| Compound | Symmetry | Theory | Result |
|---|---|---|---|
| LaNb3Sb6Au2 | P4/mmm, no. 123 | ML-r²SCAN | longitudinal sound speed 4.26 km/s |
| ordered SrSnTe0.5S0.5As | P4mm, no. 99 | ML-r2SCAN+rVV10 | cohesive energy with spin-orbit coupling 3.75 eV/atom |
| PdCu2Ga8 | C2/m | ML-r²SCAN | cohesive energy 3.22 eV/atom |
| Cd2PCl | P-4m2, no. 115 | ML-r2SCAN shifted to the HSE06 gap+SOC | birefringence at long wavelengths 0.055 |